In place of calculations or measurements, all entries below give a machine-learned model's estimate of what the named method would yield. Some random noise has been added.

We report the estimated r2SCAN+rVV10 work of separation for NiAl(110) deposited over 10.2 Cl atoms per square nanometre on CoSi2(111) (fluorite structure) (remark: this method has passed no lab check, and failed one on pairs that react) as 0.62 J/m².
The estimated r2SCAN+rVV10 data give the relaxed separation work (lower of the values for leaving the impurity on the film or on the substrate) for the Cu(111)/Fe2P-type Pd2Si(10-11) boundary decorated with 9.4e14 Zr atoms per square centimetre (remark: this method has passed no lab check, and failed one on pairs that react) as 3.7 J/m2.
The estimated r2SCAN result for the impurity-modified work of separation of the In(101)/C40-type TaSi2(11-21) boundary decorated with a sheet density of 6.9e14 H atoms per cm² (remark: not checked against measurements) is 1.0 J/m².
Next is the Ca(111)/B-ended CuAl2-type W2B(001) interface with S at 5.7 atoms per nm² (remark: not checked against measurements), where estimated r2SCAN puts the relaxed interfacial work of separation at 2.3 J/m².
[estimated r2SCAN+rVV10] The relaxed adhesion energy (work per area to split the interface, minimized over which surface keeps the impurity) for Nb(110) deposited over 6.5e14 H atoms per square centimetre on Ti-ended Ti2AlN(0001) (211 MAX structure) (remark: this method has passed no lab check, and failed one on pairs that react) is 4.00 J/m².
With estimated r2SCAN+rVV10, the relaxed adhesion energy (work per area to split the interface, minimized over which surface keeps the impurity) for PdCoO2(01-12) (delafossite structure) coated with Ag(111), with 2.3e14 Si atoms per square centimetre at the boundary (remark: this method has passed no lab check, and failed one on pairs that react) is 1.6 J/m².
The estimated r2SCAN+rVV10 data give the separation energy per unit area (after relaxation, impurity kept on the side that minimizes the energy) for the Na(110)-on-TiSi2(001) (C54 structure) interface carrying 1.0e15 Mn atoms per square centimetre (remark: this method has passed no lab check, and failed one on pairs that react) as about 1.40 J/m².
Q: What is the estimated r2SCAN+rVV10 work of separation (relaxed, with the impurity staying on whichever surface gives the lower energy) for the Ru(0001)/HfO2(-111) (baddeleyite structure) interface after the addition of O at 9.2 atoms per nm² (remark: this method failed a lab check: a work of adhesion's change between two substrates)? A: about 1.07 J/m².
Modelling Pt(001) on delafossite-type PdCoO2(01-12) with 8.7 atoms of Mg per square nanometre trapped beneath the film (remark: this method has passed no lab check, and failed one on pairs that react) with estimated r2SCAN+rVV10, one finds that the relaxed work of separation is 2.85 J/m².
For reference, the estimated r2SCAN+rVV10 relaxed work of separation (cost per unit area of detaching the film, with the impurity on the more favourable face) for calcite-type CaCO3(10-14) coated with Rh(111), with 0.15 ML of Cl at the boundary (remark: this method failed a lab check: a work of adhesion's change between two substrates) is 0.33 J/m².
The estimated r2SCAN relaxed film-substrate work of separation for Nb(110) in contact with N-ended ε-Fe2N-type Ta2N(-12-11) across an interface containing Mn impurities at 8.8e14 cm⁻² (remark: not checked against measurements) is about 4.1 J/m².
Estimated r2SCAN | the interface between Pt(111) and HfO2(101) (tetragonal zirconia structure) containing C at a dose of 2.2e14 cm^-2 (remark: not checked against measurements) | relaxed separation work | about 0.8 J/m²
For reference, the estimated r2SCAN relaxed film-substrate work of separation for the NiAl(110)/rock salt-type HfN(001) interface after the addition of an amount of Mn equivalent to 0.75 ML (remark: not checked against measurements) is about 3.4 J/m2.
The interfacial work of separation (both surfaces relaxed, impurity retained by the one that binds it more strongly) that estimated r2SCAN+rVV10 assigns to the Mo(110)/Sc2O3(110) (bixbyite structure) interface with 2.9 Mg atoms per square nanometre (remark: this method failed a lab check: a work of adhesion's change between two substrates) is 1.51 J/m2.
Question: For a film of Mo(110) on thortveitite-type Y2Si2O7(110) with P at 10.1 atoms per nm² at the interface (remark: this method failed a lab check: a work of adhesion's change between two substrates), what is the work of separation after relaxation in estimated r2SCAN+rVV10? Answer: 0.6 J/m².
For the Cr(110)/Sn-ended 211 MAX-type Zr2SnC(0001) boundary decorated with S at an areal density of 6.1 nm^-2 (remark: this method has passed no lab check, and failed one on pairs that react), we find the estimated r2SCAN+rVV10 relaxed work of separation (impurity left on the energetically preferred surface) to be 0.69 J/m².
For the relaxed work of separation (cost per unit area of detaching the film, with the impurity on the more favourable face) for a film of Ag(111) on tugarinovite-type MoO2(010) with 1.2e15 atoms/cm² of Mn at the interface (remark: this method has passed no lab check, and failed one on pairs that react), the estimated r2SCAN+rVV10 value is 2.78 J/m2.
